Estimates from a network trained on simulations for known or invented materials.

When a Sm(0001)/hexagonal GaN(10-10) stack is calculated with ML-r²SCAN+rVV10 with HSE06 band edges (remark: this method failed a lab check; 4f levels left out), the electron barrier is 0.90 eV.
We ran ML-r²SCAN+rVV10 with HSE06 band edges on a cubic ZnS(100)/BaSrTi<sub>2</sub>O<sub>6</sub>(100) [perovskite (110)] junction and found that its valence offset (film less substrate) is 1.62 eV.
We ran ML-r²SCAN+rVV10 on Rb3Zr2Pt3I7Br6 (P21/c) and found that its formation energy is -1.22 eV/atom.
When one sulfur and one selenium atom with their lattice sites swapped in ordered MgSe<sub>0.75</sub>S<sub>0.25</sub> (#160) (charge: 0) is calculated with ML-DFT-r2SCAN, the energy to exchange two nearby atoms is -0.01 eV.
When amorphous HfO<sub>2</sub> covered by Y<sub>3</sub>Sc is calculated with ML-DFT-r2SCAN (remark: a learned potential made the glass), the unrelaxed work of separation is 4.10 J/m².
We ran ML-DFT-r2SCAN on amorphous ZrO<sub>2</sub> covered by largely disordered MnSn, with 7 O/nm² at the interface (remark: a learned potential made the glass; this method failed a lab check) and found that its effective work function is 4.66 eV.
When F6 Hg1 Mn1 (#148) (300 K) is calculated with ML-r²SCAN+U, the isotopically pure lattice thermal conductivity is 1.75 W/(m K).
When Co3 Fe6 Mn2 Y4 (#8) is calculated with ML-DFT-r2SCAN, the estimated band gap is 0.00 eV.
We ran ML-r²SCAN+rVV10 on C<sub>8</sub>H<sub>6</sub>AlN<sub>3</sub> (#14) and found that its shear modulus is 6.6 GPa.
When the (001) surface of Mn3V2Sb4O12 (P2/m) is calculated with ML-DFT-r2SCAN, the ionization potential is 4.12 eV.
When In0.5Al0.1875Ga0.3125As/ZnS0.5Te0.5 on InP(001) is calculated with ML-HSE06 with spin–orbit coupling (remark: this method failed a lab check), the hole barrier from the first layer into the second is 0.30 eV.
When the (110) surface of Sn2ZrAg (P4/mmm) is calculated with ML-DFT-r2SCAN, the work function is 4.17 eV.
We ran ML-DFT-r2SCAN on Cu dissolved in Rh at 550 K and found that its free energy of segregation to grain boundaries is -0.23 eV.
We ran ML-DFT-r2SCAN on Fe13 Zn3(310) surface (#212) and found that its work function is 4.14 eV.
We ran ML-r²SCAN+rVV10 on a MgPd(111)/Ti(0001) stack (remark: this method failed a lab check) and found that its work of separation is 3.71 J/m².
We ran ML-DFT-r2SCAN on Ba3 Li10 Pd8 Si6 Zr3 (#123) and found that its estimated band gap is 0.00 eV.
When melt-quenched amorphous 43.9Nb<sub>2</sub>O<sub>5</sub>–28.8HfO<sub>2</sub>–27.3TiO<sub>2</sub> (mol%) is calculated with ML-r²SCAN+rVV10 (remark: a learned potential made the glass), the formation energy is -3.09 eV/atom.
When melt-quenched amorphous N<sub>18</sub>C<sub>23</sub>S<sub>53</sub>H<sub>6</sub> (density 2.848 g/cm³) is calculated with ML-r²SCAN+rVV10 (remark: a learned potential made the glass), the Young's modulus is 93 GPa.
When Ag1 La1 O6 Ti2 (#148) is calculated with ML-PBE0 (remark: without LO-TO splitting), the highest zone-center phonon is 756 cm-1.
When amorphous Al<sub>2</sub>O<sub>3</sub> covered by Nb<sub>3</sub>Zn is calculated with ML-DFT-r2SCAN (remark: a learned potential made the glass), the unrelaxed work of separation is 1.75 J/m².
We ran ML-DFT-r2SCAN on amorphous ZrO<sub>2</sub> covered by crystalline Rh<sub>3</sub>Ti (remark: a learned potential made the glass) and found that its unrelaxed work of separation is 2.92 J/m².
When amorphous Al<sub>2</sub>O<sub>3</sub> covered by AuPd, with 4.5 O/nm² at the interface is calculated with ML-DFT-r2SCAN (remark: a learned potential made the glass), the unrelaxed work of separation is 1.87 J/m².
We ran ML-r²SCAN+rVV10 on melt-quenched amorphous Si<sub>0.77</sub>Mg<sub>0.23</sub>O<sub>0.253</sub>N<sub>1.011</sub> (remark: a learned potential made the glass) and found that its density is 2.95 g/cm³.
When Br2 Cr1 F1 In1 (#123) is calculated with ML-DFT-HSE06, the estimated band gap is 0.30 eV.